Surrogate-model predictions

{"compound": "K2PtCl4(201) covered by InP(110)", "method": "ML-estimated r2SCAN+rVV10", "W_sep [J/m²]": 0.27}
{"compound": "NiSb2(010) covered by PtIn2(111)", "method": "ML-estimated r2SCAN+rVV10", "W_sep [J/m²]": 1.41}